Rough figures, taken from calculations and perturbed at random

compound & symmetry & system & method & (+2/+3) CTL above the VBM [eV] \\
\hline
HfO2 & Pca21 & Mg on Hf's site next to N on O's site & approximate HSE06 & 1.94 \\